# Output of a DFT surrogate for possibly hypothetical materials (not simulated directly)

[ML-r²SCAN] YCl3 (R-3c): c-axis hole effective mass = 1.10 m₀
[ML-r2SCAN+U] Na6CrBr8 (I4/mmm, no. 139): c-axis hole effective mass = 3.6 m₀